Calculated results with some random noise added

HfSiO4 (I4_1/amd), vacancy-Ti pair (VHf–TiHf) by approximate HSE06 -> binding energy (positive if they attract) (between neutral defects) 0.35 eV
ordered Hf0.5Zr0.5O2 (Pc), F-Al pair (FO–AlHf), atomically ordered alloy by approximate HSE06 -> binding energy (positive if they attract) (Al_Hf(-1) + F_O(+1) → Al_Hf–F_O(0)) 0.68 eV
low quartz (SiO2), F-N pair (F_i–N_O) by approximate HSE06 (remark: N_O–F_i can rearrange into a lower defect; F_i can rearrange into a lower defect) -> binding energy (positive if they attract) (N_O(+1) + F_i(0) → N_O–F_i(+1)) 3.25 eV
anatase TiO2 (I41/amd), Y on Ti's site next to Y on Ti's site by approximate HSE06 -> binding energy (positive if they attract) (Y_Ti(-1) + Y_Ti(0) → Y_Ti–Y_Ti(-1)) -0.19 eV
molybdenite (MoS2) (P6_3/mmc), vacancy-Ta pair (VS–TaMo) by approximate HSE06 -> binding energy (positive if they attract) (Fermi level at the valence band's top) 0.06 eV
diamond cubic Si (Fd-3m), Au on Si's site next to Te on Si's site by approximate HSE06 -> binding energy (positive if they attract) (Au_Si(-1) + Te_Si(+2) → Au_Si–Te_Si(+1)) 1.6 eV
zincblende CdTe, H-vacancy pair (H_i–V_Te) by approximate HSE06 -> binding energy (positive if they attract) (v_Te(0) + H_i(-1) → v_Te–H_i(-1)) 1.67 eV
tetragonal SrTiO3 (I4/mcm), Mg on Ti's site next to Mg on Ti's site by approximate HSE06 (remark: sensitive to the host's soft mode; the perfect host can distort, which the reference lacks; the host may rearrange around Mg_Ti–Mg_Ti(0); the host may rearrange around Mg_Ti(0)) -> binding energy (positive if they attract) (Mg_Ti(0) + Mg_Ti(0) → Mg_Ti–Mg_Ti(0)) 0 eV